Machine-learning estimates, not calculations

Task: estimate the surrogate r²SCAN+rVV10 result for a Nb₃B₄(001)/Ag₃PS₄(100) stack (remark: this method failed a lab check: work of separation).
Answer: interface separation energy 2.65 J/m2

Task: estimate the surrogate r²SCAN+rVV10 result for Pnma Ir2Si(001) on I-42d CuGaS2(101) (remark: this method failed a lab check: work of separation).
Answer: interface separation energy 1.72 J/m2

Task: estimate the surrogate r²SCAN+rVV10 result for a Bi₂S₃(100)/CuGaSe₂(101) stack.
Answer: interface separation energy 0.33 J/m2

Task: estimate the surrogate r²SCAN+rVV10 result for a TaN(101̄0) [P6̄m2]/Cu₂O(110) stack (remark: this method failed a lab check: work of separation).
Answer: interface separation energy 1.29 J/m2

Q: What does surrogate r²SCAN+rVV10 give for a CuSe₂(101)/FeCo(110) stack?
A: The interface separation energy is 2.59 J/m2.

Q: What does surrogate r²SCAN+rVV10 give for Fm-3m Rh(110) on P63mc GaN(10-10) (remark: this method failed a lab check: work of separation)?
A: The interface separation energy is 2.54 J/m2.

Task: estimate the surrogate r²SCAN+rVV10 result for a BaNb₄O₆(001)/ScAl₃(111) stack.
Answer: interface separation energy 1.45 J/m2

Q: What does surrogate r²SCAN+rVV10 give for a ZrB₁₂(100)/YbIn(110) stack?
A: The interface separation energy is 2.72 J/m2.

Q: What does surrogate r²SCAN+rVV10 give for a CuS(0001)/Ba₃P₄(110) stack (remark: this method failed a lab check: work of separation)?
A: The interface separation energy is 1.2 J/m2.

Q: What does surrogate r²SCAN+rVV10 give for Pbcn Rh2O3(010) on P63/mmc LiO(10-10)?
A: The interface separation energy is 0.65 J/m2.

Q: What does surrogate r²SCAN+rVV10 give for a LaPb₃(100)/RbCaF₃(100) stack (remark: this method failed a lab check: work of separation)?
A: The interface separation energy is 0.6 J/m2.

Task: estimate the surrogate r²SCAN+rVV10 result for Fd-3m C(111) on P63/mmc InSe(0001).
Answer: interface separation energy 1.51 J/m2

Q: What does surrogate r²SCAN+rVV10 give for a FeS₂(100)/ZnGeP₂(100) stack?
A: The interface separation energy is 1.18 J/m2.

Q: What does surrogate r²SCAN+rVV10 give for a Zr₅Si₃(101̄0)/ZnAl₂O₄(110) stack (remark: this method failed a lab check: work of separation)?
A: The interface separation energy is 2.54 J/m2.

Task: estimate the surrogate r²SCAN+rVV10 result for a MoP₂(010)/TiAl₃(112) stack.
Answer: interface separation energy 2.27 J/m2

Q: What does surrogate r²SCAN+rVV10 give for W(110) on Zr-ended CaZrO3(010) (orthorhombic perovskite structure) (remark: this method failed a lab check: a work of adhesion's change between two substrates)?
A: The work of interfacial separation per unit area is 1.98 J/m2.